Estimated by a model fitted to DFT

cubic BN, chlorine substitutional on nitrogen paired with a carbon substitutional on boron (Cl$_{\mathrm{N}}$–C$_{\mathrm{B}}$) by ML-predicted HSE06 → binding energy (positive if they attract) (C_B(-1) + Cl_N(0) → C_B–Cl_N(-1)) 2.74 eV
wurtzite GaN, interstitial cobalt atom paired with a scandium substitutional on gallium (Co$_{\mathrm{i}}$–Sc$_{\mathrm{Ga}}$) by ML-HSE06 → binding energy (positive if they attract) (Sc_Ga(0) + Co_i(+3) → Sc_Ga–Co_i(+3)) 0.22 eV
argutite (GeO$_{2}$), hafnium substitutional on germanium paired with a gallium substitutional on germanium (Hf$_{\mathrm{Ge}}$–Ga$_{\mathrm{Ge}}$) by ML-predicted HSE06 → binding energy (positive if they attract) (between neutral defects) 0.1 eV
sinoite (Si$_{2}$N$_{2}$O), chlorine substitutional on nitrogen paired with an arsenic substitutional on oxygen (Cl$_{\mathrm{N}}$–As$_{\mathrm{O}}$) by ML-HSE06 → binding energy (positive if they attract) (As_O(-1) + Cl_N(+2) → As_O–Cl_N(+1)) 1.8 eV
zinc-blende SiGe (F-43m), Sc on Ge's site next to interstitial Co, an ordered alloy by ML-HSE06 → binding energy (positive if they attract) (Sc_Ge(-1) + Co_i(+1) → Sc_Ge–Co_i(0)) 0.69 eV
bixbyite In$_{2}$O$_{3}$ (Ia$\bar{3}$), interstitial manganese atom paired with an interstitial lithium atom (Mn$_{\mathrm{i}}$–Li$_{\mathrm{i}}$) by ML-estimated HSE06 → binding energy (positive if they attract) (Li_i(+1) + Mn_i(+4) → Li_i–Mn_i(+5)) -1.11 eV
cubic Y$_{2}$O$_{3}$, missing oxygen atom paired with a molybdenum substitutional on yttrium (v$_{\mathrm{O}}$–Mo$_{\mathrm{Y}}$) by estimated HSE06 → binding energy (positive if they attract) (Mo_Y(+1) + v_O(+2) → Mo_Y–v_O(+3)) -0.07 eV
monoclinic ZrO$_{2}$ (P2$_{1}$/c), interstitial hydrogen atom paired with a manganese substitutional on zirconium (H$_{\mathrm{i}}$–Mn$_{\mathrm{Zr}}$) by ML-estimated HSE06 → binding energy (positive if they attract) (between neutral defects) 3.64 eV
diamond-cubic Ge, interstitial manganese atom paired with a substitutional antimony impurity (Mn$_{\mathrm{i}}$–Sb$_{\mathrm{Ge}}$) by ML-predicted HSE06 → binding energy (positive if they attract) (Fermi level at the conduction band's bottom) 0.16 eV
w-AlN, interstitial iron atom paired with a manganese substitutional on aluminum (Fe$_{\mathrm{i}}$–Mn$_{\mathrm{Al}}$) by ML-estimated HSE06 → binding energy (positive if they attract) (between neutral defects) 2.45 eV
ZB GaAs, tin substitutional on gallium paired with a germanium substitutional on gallium (Sn$_{\mathrm{Ga}}$–Ge$_{\mathrm{Ga}}$) by estimated HSE06 → binding energy (positive if they attract) (Ge_Ga(+1) + Sn_Ga(+1) → Ge_Ga–Sn_Ga(+2)) -0.28 eV
monoclinic HfO$_{2}$, missing oxygen atom paired with an iron substitutional on hafnium (v$_{\mathrm{O}}$–Fe$_{\mathrm{Hf}}$) by surrogate HSE06 → binding energy (positive if they attract) (between neutral defects) 5.05 eV
diamond cubic Si, interstitial vanadium atom paired with a substitutional bismuth impurity by ML-estimated HSE06 → binding energy (positive if they attract) (Fermi level at mid-gap) -0.15 eV
bixbyite Sc$_{2}$O$_{3}$, interstitial chromium atom paired with a gallium substitutional on scandium (Cr$_{\mathrm{i}}$–Ga$_{\mathrm{Sc}}$) by estimated HSE06 → binding energy (positive if they attract) (Ga_Sc(0) + Cr_i(+3) → Ga_Sc–Cr_i(+3)) 0.64 eV
α-Al$_{2}$O$_{3}$, interstitial nickel atom paired with a fluorine substitutional on oxygen (Ni$_{\mathrm{i}}$–F$_{\mathrm{O}}$) by ML-predicted HSE06 → binding energy (positive if they attract) (F_O(-1) + Ni_i(-1) → F_O–Ni_i(-2)) 1.47 eV
beta-Ga2O3 (C2/m), Zr on Ga's site next to interstitial vanadium (V, which isn't a vacancy) by ML-estimated HSE06 → binding energy (positive if they attract) (Zr_Ga(+1) + vanadium_i(0) → Zr_Ga–vanadium_i(+1)) 0.16 eV